Calculated results with some random noise added

Calculations on an indium vacancy in InGaZnO4 (#10) (an ordered alloy) with approximate HSE06 hybrid DFT (remark: the host may rearrange around v_In(0)) yield an E(0/2−) - E_VBM of 1.82 eV.
Calculations on N on O's site next to N on O's site in β-Ga2O3 (C2/m) with approximate HSE06 hybrid DFT yield an E(3+/2+) - E_VBM of 1.52 eV.